According to ML-DFT-r2SCAN, sodium orthoniobate (space group I-43m) has an average linear thermal expansion coefficient at room temperature of 19.9 ppm/°C. At the ML-r²SCAN+rVV10 level, hexagonal Re (0001)/cubic ZnTe (110), lattice match 2 (remark: this method failed a lab check) shows a separation work of 1.69 J/m². At the ML-r²SCAN+rVV10 level, a-GeO2–In2O3–SiO2 (78.9 mol% GeO2, 8.1 mol% In2O3, 13 mol% SiO2) (remark: a learned potential made the glass) shows a ρ of 4.00 g/cm3. At the ML-DFT-r2SCAN level, the NiSb/CdS (0001) interface shows an areal energy density of the interface of 0.72 J/m². According to ML-DFT-r2SCAN, the MgPd/c-BN (001) interface has an areal energy density of the interface of 4.37 J/m². At the ML-HSE06 + spin-orbit coupling level, the GaAs0.9375Sb0.0625/AlAs0.6875P0.3125 heterojunction, pseudomorphic on AlP(001) (remark: this method failed a lab check) shows a valence band offset of GaAs0.9375Sb0.0625 with respect to AlAs0.6875P0.3125 of 0.94 eV. According to ML-r²SCAN+rVV10, Ti2Ba3S7 (space group Cmmm) has a formation energy from the elements of -2.04 eV per atom. According to ML-r²SCAN+rVV10 with HSE06 band edges, tetragonal TbVO4 (100) covered by cubic K2Te (111) (remark: 4f levels left out) has a valence band offset of K2Te with respect to TbVO4 of 3.41 eV. At the ML-r²SCAN+rVV10 level, bilayer ZrTeS (remark: this method failed a lab check) shows an interfacial work of separation of 0.283 J/m². At the ML-DFT-r2SCAN level, amorphous Al72Ti21Hf7 oxide (remark: a learned potential made the glass) shows a static dielectric constant ε0 of 12.6. At the ML-DFT-r2SCAN level, amorphous SiO2/HfO2 with a mixed-oxide dipole layer (75% Ce, 25% Ti) (remark: a learned potential made the glass; this method failed a lab check; the HfO2 is largely crystalline) shows a threshold-voltage change (ΔVTH) of -0.449 V. According to ML-DFT-r2SCAN, CdHgF4 (space group Cmc21) has an electron band mass of 0.41 m_0.